# Learned estimates of DFT results for materials that may not exist

Compound, Space group, Method, Result
TiCaSrO₄, C2, ML-DFT (r2SCAN), static dielectric constant 40
Co₅Al₂Ti₅B₃O₂₅, Pm, ML-r²SCAN+U, hole mass 9 m_e